NaY₂HfO₂N₂ (space group R-3m) / ML-r2SCAN+rVV10 / bulk modulus: 144 GPa
amorphous Al40Si30K25Sr5 oxide / ML-r2SCAN+rVV10 (remark: a learned potential made the glass) / Young's modulus: 57 GPa
KHg(HF₂)F₄ (space group P-1), (010) slab / ML-DFT (r2SCAN) / ionization energy: 8.5 eV
lanthanum gold zinc phosphide LaAuZnP₂ (space group Amm2) / ML-DFT (r2SCAN) / phonon-limited resistivity at 300 K: 77 μΩ cm
Sb (space group R-3m), dilute Ru solute / ML-r2SCAN+rVV10 / heat of solution from its element: 1.3 eV
W3Te2Se7Br10 (space group R3m) / ML-r2SCAN+rVV10 / predicted band gap: 1.4 eV
PtN₂S₂ (space group C2/m), V(Pt) center / ML-hybrid DFT (HSE06) (remark: further charges may be stable) / transition level above valence band (+1/0): 0.9 eV
Ca₂Sc₆SiO₁₃ (space group Pbam) / ML-r2SCAN0 (remark: without LO-TO splitting) / highest zone-center phonon: 897 cm⁻¹